Estimated by a model fitted to DFT

## Pm-3m VRh3(100) on Pnma BiCuS2(001)
ML-predicted r2SCAN+rVV10 results
remark: this method failed a lab check: work of separation
W_sep: 2.6 J/m^2

## Im-3m Li(100) on P4/nmm ZrSiS(001)
ML-predicted r2SCAN+rVV10 results
W_sep: 1.3 J/m^2

## MgPd (110) (Pm-3m) on top of NdGaO3 (100) (Pnma)
ML-predicted r2SCAN+rVV10 results
remark: this method failed a lab check: work of separation
W_sep: 1.8 J/m^2

## SrTl (100) (Pm-3m) on top of SrPd5 (10-10) (P6/mmm)
ML-predicted r2SCAN+rVV10 results
W_sep: 2.9 J/m^2